Neural-network predictions for possibly hypothetical materials (not simulated directly)

a-Ge₃₅.₅O₅₁.₆N₁₂.₉ by an ML model of a learned potential -> density 3.60 g/cc
amorphous Si78Ti22 oxide by an ML model of a learned potential -> density 2.39 g/cc
amorphous La/Y-doped SiO₂ (7 cation % La and 6 cation % Y) by an ML model of a learned potential -> density 2.61 g/cc
amorphous Ti57As37La6 oxide by an ML model of a learned potential -> density 4.18 g/cc
amorphous gallium-sulfur (26 at.% Ga and 74 at.% S) by an ML model of a learned potential -> density 2.67 g/cc
amorphous Si84Al8Ti8 oxide by an ML model of a learned potential -> density 2.22 g/cc
a-Si₃₄.₂Ti₁.₅Sc₁.₁O₄₃.₆N₁₉.₆ by an ML model of a learned potential -> density 2.59 g/cc
amorphous germanium-antimony-sulfur (31 at.% Ge, 29 at.% Sb and 40 at.% S) by an ML model of a learned potential -> density 4.31 g/cc
amorphous germanium-antimony-selenium (29 at.% Ge, 28 at.% Sb and 43 at.% Se) by an ML model of a learned potential -> density 5.08 g/cc
amorphous As7Si8S85 by an ML model of a learned potential -> density 2.03 g/cc
amorphous Ge14Se36Te50 by an ML model of a learned potential -> density 4.93 g/cc
amorphous germanium-silicon-selenium (36 at.% Ge, 11 at.% Si and 53 at.% Se) by an ML model of a learned potential -> density 4.23 g/cc